These calculated values have been blurred a little, so none is exact.

Question: For diffusion of interstitial Zr in α-quartz GeO2 (P3_121, No. 152, +2 charge state) (remark: At the highest saddle the closed shell isn't the lowest electronic state), what is the upper bound on the migration barrier (in all three dimensions) in approximate DFT (r2SCAN)? Answer: 2.66 eV.
The entry for Ti migration by the interstitial mechanism in Ga2O3 (C2/m, β-phase, charge +2) (remark: In r2SCAN a form with the displaced host atom further from the guest, or the host further rearranged, lies up to 0.2 eV below the lowest compact form; In r2SCAN, at the highest saddle, a mostly filled level lies 0.21 eV above the host's conduction edge, so with that method's gap the defect may not hold this charge there; The program warned of excitonic_instability at the lowest form or on the highest hop, so an electronic state may not be the lowest; At the highest saddle the closed shell isn't the lowest electronic state) records the approximate DFT (r2SCAN) upper bound on the migration barrier (in all three dimensions) as 2.35 eV.
Checked the approximate DFT (r2SCAN) upper bound on the migration barrier (in all three dimensions) for N migration by the vacancy mechanism in TiO2 (I41/amd, anatase, on O's site, paired with a vacancy of O, charge +1) (remark: The lowest form's or the saddle's largest moves, in the smaller cell and then in HSE06, add up to over 0.8 Å, so HSE06's value is less sure) and got about 3.16 eV.
For V_{Hf}-mediated Sc_{Hf} diffusion in polar orthorhombic HfO2 (Pca2_1, No. 29, -5 charge state) (remark: The guest and the vacancy have formal charges of one sign, so they may repel, and be kept together only by the definition; The r2SCAN search in 96 sites also met a path whose top is at only about 2.2 eV), the approximate DFT (r2SCAN) upper bound on the migration barrier (within the (0 1 0) plane) is 3.35 eV.
The predicted upper bound on the migration barrier (in all three dimensions) for Te migration by the vacancy mechanism in SiC (P63mc, 4H, on Si's site, paired with a vacancy of Si, charge -2), using approximate DFT (r2SCAN), is 5.20 eV.
